Neural-network predictions for known or invented materials (not simulated directly)

ML-r²SCAN and r²SCAN+rVV10 run on AsIn₃S₃ [Pmn2₁, No. 31] finished: ε∞ = 6.7
ML-r²SCAN+rVV10 run on amorphous Si67La14Ti11Al8 oxide (remark: a learned potential made the glass) finished: Young modulus = 69 GPa